# Surrogate-model predictions for materials that may not exist (not first-principles results)

With ML-BEEF-vdW, on RPBE's structures, we obtain for the (112) facet of AgPtAl2O4 (space group P2/m) an energy of adsorption Ead of oxygen at the BEEF-vdW level of 1.78 eV.
Calculations on La3CuS5 (space group Pnma) with ML-r2SCAN yield a static relative permittivity of 20.5.
With ML-r2SCAN+rVV10, we obtain for the (110) facet of NdCo4Ag (space group F-43m) a specific surface energy of 1.75 J m-2.
With ML-r2SCAN+rVV10, we obtain for non-crystalline In17.2Mg11.6Zn9.1Sn5.2O56.9 (remark: a learned potential made the glass) a formation energy E_f of -1.99 eV atom⁻¹.
With ML-r2SCAN+rVV10, we obtain for the (21-30) surface of Ti4SnC3 (space group P63/mmc) a specific surface energy of 2.52 J m-2.
With ML-r2SCAN, we obtain for the (001) facet of CsGaSCl2 (space group P-1) a specific surface energy of 0.08 J m-2.
With ML-r2SCAN, we obtain for Rb3Zr3CuAu2Se9 (space group Cc) an average LTC at 300 K excluding isotope scattering, from r2SCAN Boltzmann transport calculations of 0.38 W m-1 K-1.
Calculations on Ca3Au2Sb (space group Cmmm) with ML-r2SCAN yield a shear elastic modulus of 23.3 GPa.
Calculations on amorphous Al56Ga44 oxide with ML-HSE06 (remark: a learned potential made the glass) yield an estimated electronic gap counting tail states of 4.63 eV.
With ML-r2SCAN, we obtain for LaPd2In2 (space group P21/m) a ħω_p (r²SCAN) of 3.83 eV.
With ML-r2SCAN, we obtain for the (0001) surface of Sc4P3 (space group R-3m) a work function Φ of 4.09 eV.
Calculations on NdYSc2O6 (space group Ibca) with ML-r2SCAN (remark: without LO-TO splitting) yield an ω_max(Γ) of 658 cm⁻¹.